Formula; Symmetry; Case; Functional; Remark; Result
Al2C2Sr; P63/mmc, no. 194; -; ML-r²SCAN; -; bulk modulus 124 GPa
C16H12N6O2; P21/c, no. 14; -; ML-r2SCAN+rVV10; -; effective mass of electrons 5.4 m_e
ReNi4; I4/m; -; ML-r²SCAN; -; bulk modulus 266 GPa
In2MgNi(010); Cmcm, no. 63; -; ML-RPBE; -; RPBE adsorption energy of H 0.12 eV
Bi3In4Li6O16Tm; R32, no. 155; -; ML-r²SCAN; -; optical permittivity ε_opt 5.00
Si2ON2; Cmc21; interstitial H; an ML model of the study of a defect (r2SCAN, against HSE06's band edges); further charges may be stable; defect formation energy at mid-gap under the most favorable growth conditions 2.11 eV
Ca(111) [Fm-3m]/Sr3Ti2O7(001) [I4/mmm] stack; -; -; ML-r2SCAN+rVV10; this method failed a lab check; work of separation (WoS) 1.30 J/m²
Sb2SnZn; I-42d, no. 122; -; ML-r2SCAN+rVV10; -; hole effective mass 0.265 m_e
Fe9CuAl2; P4/mmm; -; ML-r²SCAN; -; E_f -0.07 eV atom⁻¹
ordered BaSe0.5S0.5; R-3m, no. 166; N_S center; ML-r2SCAN+rVV10 with HSE06 band edges; further charges may be stable; trap level Et − Ev (0/-) 1.89 eV
GaN(110) [F-43m] on K3P(10-10) [P63/mmc]; -; -; ML-r2SCAN+rVV10 with HSE06 band edges; -; valence-band edge of the film above that of the substrate -1.83 eV
RbKTiO3; C2; -; ML-r²SCAN; -; hole effective mass 4.8 m_e